Surrogate-model predictions

| Crystal | Theory | Remark | Work of separation [J/m²] |
|---|---|---|---|
| cubic LaMg2(100)/hexagonal Lu(10-11) interface | surrogate r²SCAN+rVV10 | - | 2 |
| orthorhombic Ta3N5(001)/orthorhombic Gd3GaO6(110) interface | surrogate r²SCAN+rVV10 | - | 1.5 |
| RuAl(110)/BaF2(111) | surrogate r²SCAN+rVV10 | this method failed a lab check: a work of adhesion's change between two substrates | 0.6 |
| rhombohedral Sb(01-15)/cubic ZnTe(111)B interface | surrogate r²SCAN+rVV10 | this method failed a lab check: work of separation | 0.4 |
| tetragonal NbRu(101)/orthorhombic K2S3(110) interface | surrogate r²SCAN+rVV10 | this method failed a lab check: work of separation | 1.8 |
| cubic Nb3Al2C(110)/tetragonal Pt2Si(112) interface | surrogate r²SCAN+rVV10 | - | 3.8 |
| tetragonal ZnCN2(110)/rhombohedral CaSnO3(01-12) interface | surrogate r²SCAN+rVV10 | - | 0.8 |
| monoclinic ZrS3(001)/monoclinic TaON(100) interface | surrogate r²SCAN+rVV10 | - | 0.3 |
| cubic Pd(110)/tetragonal KN3(100) interface | surrogate r²SCAN+rVV10 | this method failed a lab check: work of separation | 0.8 |
| hexagonal Nb3Se4(10-10)/tetragonal Hf3Si2(110) interface | surrogate r²SCAN+rVV10 | - | 2.4 |
| orthorhombic BeO2H2(001)/orthorhombic Ba2PdF6(100) interface | surrogate r²SCAN+rVV10 | - | 1.6 |
| hexagonal Co(10-10)/tetragonal CuAlSe2(110) interface | surrogate r²SCAN+rVV10 | this method failed a lab check: work of separation | 1.7 |
| hexagonal CoSn(10-10)/rhombohedral MgTiO3(01-12) interface | surrogate r²SCAN+rVV10 | this method failed a lab check: work of separation | 1.4 |
| Fm-3m ScAs(100) on Fd-3m PrPt2(111) | surrogate r²SCAN+rVV10 | - | 2.1 |
| hexagonal Zr2InN(0001)/orthorhombic TlI(111) interface | surrogate r²SCAN+rVV10 | this method failed a lab check: work of separation | 1.3 |
| cubic CuAu3(110)/orthorhombic YScO3(100) interface | surrogate r²SCAN+rVV10 | this method failed a lab check: work of separation | 1.5 |